Estimated by a model fitted to DFT

- hexagonal Zr5Al3C(10-10) on top of cubic PbTe(110): ML-estimated r²SCAN+rVV10 (remark: this method failed a lab check: work of separation) work of separation 1.45 J m-2
- cubic RbI(100) on top of rhombohedral NaNO3(10-14): ML-estimated r²SCAN+rVV10 work of separation 0.26 J m-2
- cubic ZrIr3(100) on top of monoclinic Ca3WO6(001): ML-estimated r²SCAN+rVV10 (remark: this method failed a lab check: work of separation) work of separation 2.53 J m-2
- hexagonal TiB2(10-12) on top of cubic Al(100): ML-estimated r²SCAN+rVV10 work of separation 3.14 J m-2
- cubic Ag(110) on top of rhombohedral Ba3As2O8(01-12): ML-estimated r²SCAN+rVV10 (remark: this method failed a lab check: work of separation) work of separation 0.63 J m-2
- hexagonal Re(10-11) on top of orthorhombic PtGe(001): ML-estimated r²SCAN+rVV10 work of separation 3.73 J m-2
- cubic PdCu3(100) on top of cubic NbFeSb(100): ML-estimated r²SCAN+rVV10 (remark: this method failed a lab check: work of separation) work of separation 3.13 J m-2
- Fm-3m Rh(100) on Fd-3m LuRh2(111): ML-estimated r²SCAN+rVV10 work of separation 4.71 J m-2
- rhombohedral NdAlO3(11-20) on top of rhombohedral BiAlO3(11-20): ML-estimated r²SCAN+rVV10 work of separation 3.22 J m-2
- R-3m Ti8C5(01-12) on Pm-3m HoTl(100): ML-estimated r²SCAN+rVV10 work of separation 2.6 J m-2
- monoclinic Co2Al9(001) on top of tetragonal WB(001): ML-estimated r²SCAN+rVV10 work of separation 4.07 J m-2
- NiAl(110) on NaF(001) (rock salt structure): ML-estimated r²SCAN+rVV10 (remark: this method failed a lab check: a work of adhesion's change between two substrates) work of separation 0.45 J m-2